# A fitted model's guesses for known or invented materials (not calculations)

| compound | symmetry | system | functional | result |
|---|---|---|---|---|
| Sr4GdO(BO3)3 | Cm | neutral B vacancy, B-rich | ML-r2SCAN meta-GGA | formation energy of the unrelaxed defect 11.1 eV |
| Ta₁₅AgB₁₆ | No. 35 | - | ML-r2SCAN meta-GGA | cohesive energy E_c 7.71 eV atom⁻¹ |
| Na₂HfS₃ | No. 15 | calculated at 300 K | ML-r2SCAN meta-GGA | upper cut-off frequency enclosing 90% of the integrated spectral thermal conductivity κ(ω) 138 cm^-1 |
| Ti₁₃Se₈ | No. 12 | - | ML-r2SCAN meta-GGA | product of resistivity and electron mean free path along the least favourable axis 61 ×10⁻¹⁶ Ω m² |